Estimates, from a fitted model

Columns: ML-estimated atomic volume [Å³]; ML-estimated Debye temperature θ_D [K]
ZnGd2SrO5 13.7, 391
GaSrSe2F 23, 230
PdBi2Gd6 (P-62m) 29, 168
CdRb2H4Se2O10 14.0, 252
SrV2Mo4Au2O21 15.2, 282
CsZnP3O10F (C2) 15.8, 319
Pb2Cd2Hf 24, 152
Ga3KH8 14.7, 251
Si2H15Pt2N9O7 (P-1) 9.5, 327
Sn3Mg3Zn2 23, 287
MgSeO4 12.0, 482
Au3H14Si6N2O10 12.2, 240
Bi2Ca3S6 25, 257
Ag12MgRb2S2O14 15.6, 212
LiVN2 (I-42d) 11.0, 590
Li5RbS3 18.7, 414